Surrogate-model predictions

surrogate HSE06 run on BN in F-43m, Al on B's site next to Ge on B's site finished: binding energy Eb (Al(B)⁰ + Ge(B)⁺¹ -> (Al(B)-Ge(B))⁺¹, positive means attraction) = -0.23 eV
ML-predicted r2SCAN run on HfZrO4 in Pc, Re migration by the interstitial mechanism, ordered ferroelectric, charge +3 finished: migration barrier = 2.27 eV
ML-HSE06 run on 4H-SiC in P63mc, Be on Si's site next to interstitial Cl (remark: shallow levels aren't counted) finished: trap depth Ec − Et (0/+1) = 2.8 eV
ML-estimated HSE06 run on zinc-blende Si₀.₅Ge₀.₅, defect pair of antimony substituting for silicon and niobium substituting for silicon, chemically ordered alloy (remark: shallow levels aren't counted) finished: trap level Et − Ev (0/+1) = 0.72 eV
surrogate HSE06 run on diamond (carbon), defect pair of the fluorine interstitial and a substitutional magnesium impurity (remark: shallow levels aren't counted) finished: trap depth Ec − Et (0/+1) = 5.08 eV
estimated HSE06 run on zinc-blende GaAs in F-43m, C on As's site next to P on Ga's site finished: binding energy Eb (C(As)⁻¹ + P(Ga)⁺² -> (C(As)-P(Ga))⁺¹, positive means attraction) = 0.71 eV
estimated HSE06 run on GaN (gallium nitride), defect pair of phosphorus substituting for gallium and indium substituting for gallium finished: binding energy Eb (In(Ga)⁰ + P(Ga)⁰ -> (In(Ga)-P(Ga))⁰, positive means attraction) = 0.26 eV
estimated HSE06 run on monoclinic hafnium oxide in P2₁/c, defect pair of titanium substituting for hafnium and potassium substituting for hafnium finished: binding energy Eb (K(Hf)⁰ + Ti(Hf)⁰ -> (K(Hf)-Ti(Hf))⁰, positive means attraction) = 0.96 eV
ML-HSE06 run on hexagonal lanthanum oxide, defect pair of the vanadium interstitial and fluorine substituting for oxygen (remark: shallow levels aren't counted) finished: trap depth Ec − Et (0/+1) = 0.87 eV
estimated HSE06 run on θ-Al2O3 in C2/m, vacancy of Al next to interstitial Be (remark: shallow levels aren't counted) finished: trap level Et − Ev (-1/0) = 2.06 eV
surrogate HSE06 run on InP (indium phosphide), defect pair of the lithium interstitial and selenium substituting for phosphorus finished: binding energy Eb (Fermi energy at the conduction band edge, positive means attraction) = -0.4 eV
ML-HSE06 run on m-zirconia, defect pair of the fluorine interstitial and molybdenum substituting for zirconium finished: binding energy Eb (Fermi level at the host's own trapped hole's level, positive means attraction) = -0.38 eV
ML-estimated r2SCAN run on orthorhombic yttrium fluoride in Pnma, Gaᵢ migration, charge state +3 finished: migration barrier = 1.58 eV
surrogate HSE06 run on α-beryllium oxide, defect pair of the hydrogen interstitial and germanium substituting for beryllium finished: binding energy Eb (neutral defects, positive means attraction) = 2.05 eV
ML-predicted HSE06 run on alpha-quartz SiO2 in P3221, vacancy of O next to interstitial Cu finished: binding energy Eb (neutral defects, positive means attraction) = 1.78 eV
ML-HSE06 run on GaP (gallium phosphide), defect pair of the vanadium interstitial and barium substituting for gallium finished: binding energy Eb (neutral defects, positive means attraction) = 1.98 eV
surrogate HSE06 run on 2H-tungsten disulfide in P6₃/mmc, defect pair of titanium substituting for tungsten and carbon substituting for sulfur finished: binding energy Eb (Fermi energy at mid-gap, positive means attraction) = -0.16 eV
estimated HSE06 run on MgO (magnesium oxide), defect pair of the chlorine interstitial and sulfur substituting for oxygen (remark: shallow levels aren't counted) finished: trap level Et − Ev (0/+1) = 3.4 eV
estimated HSE06 run on AlN (aluminum nitride), defect pair of an aluminum vacancy defect and carbon substituting for aluminum finished: binding energy Eb (Fermi energy at mid-gap, positive means attraction) = 2.59 eV
surrogate HSE06 run on Si (silicon), defect pair of the copper interstitial and a substitutional bismuth impurity finished: binding energy Eb (neutral defects, positive means attraction) = 0.31 eV
surrogate r2SCAN run on Pt (platinum), diffusion of platinum-site chromium via platinum vacancies finished: migration barrier = 1.24 eV
ML-HSE06 run on sinoite (disilicon dinitride oxide), defect pair of the hydrogen interstitial and calcium substituting for silicon finished: binding energy Eb (Ca(Si)⁰ + Hᵢ⁺¹ -> (Ca(Si)-Hᵢ)⁺¹, positive means attraction) = 1.58 eV
ML-estimated r2SCAN run on rutile germanium dioxide in P4₂/mnm, Cᵢ migration, charge state +4 finished: migration barrier = 1.19 eV
estimated HSE06 run on garnet YAG in Ia-3d, Geᵢ migration, charge state +4 finished: migration barrier = 1.42 eV
ML-predicted HSE06 run on rutile tin dioxide, defect pair of an oxygen vacancy defect and tungsten substituting for tin finished: binding energy Eb (W(Sn)⁺¹ + v(O)⁰ -> (W(Sn)-v(O))⁺¹, positive means attraction) = 0.53 eV
ML-estimated HSE06 run on ZnSe (zinc selenide), defect pair of the carbon interstitial and sodium substituting for zinc finished: binding energy Eb (Fermi energy at the conduction band edge, positive means attraction) = -0.13 eV
surrogate HSE06 run on rutile TiO2 in P42/mnm, Ca on Ti's site next to S on O's site finished: binding energy Eb (Ca(Ti)⁻² + S(O)⁰ -> (Ca(Ti)-S(O))⁻², positive means attraction) = 0.04 eV